None of the values below was calculated or measured; each is a machine-learned estimate of what the named method would yield. Some random noise has been added.

When an Ag–F defect pair (Ag_{i}–F_{As}) in zinc-blende AlAs (#216) is treated with surrogate HSE06 hybrid DFT, the binding energy for neutral pair from neutral constituents (energy released on pairing) is 1.7 eV.
Property: best-site segregation energy; system: the Co_i defect at the boundary between Si(110) and a film of TiIr (remark: an idealized interface); surrogate r2SCAN meta-GGA value: -2.06 eV.
With exchange and correlation described by surrogate r2SCAN meta-GGA, the dopant segregation energy for Te occupying one Si site at an interface site in the ZrGe$_{2}$/Si(001) stack (remark: an idealized interface) is about -2.0 eV.
Going by surrogate HSE06 hybrid DFT, the vacancy-dopant cluster binding energy (amount by which the neutral cluster lies below all its isolated neutral parts) for a cluster of three Si and one In substituted next to a vacancy in diamond-cubic germanium should be 1.64 eV.
Within the surrogate HSE06 hybrid DFT approximation, the complex binding energy (neutral defects, positive if bound) for a complex of a substitutional Mo atom and Nb at an interstitial site in diamond cubic Si takes the value 2.28 eV.
Surrogate r2SCAN meta-GGA work of separation for Mg(0001) on ζ-Fe2N-structured Mo$_{2}$C(111) with Mg impurities at 7.1e14 cm⁻² trapped beneath the film (remark: not checked against measurements): 1.88 J m-2.
The relaxed work of separation (impurity left on the energetically preferred surface) that surrogate r2SCAN meta-GGA assigns to the Au(111)/FeSi-structured CoSi(110) interface with a sheet density of 4.9e14 S atoms per cm² (remark: not checked against measurements) is 0.6 J m-2.
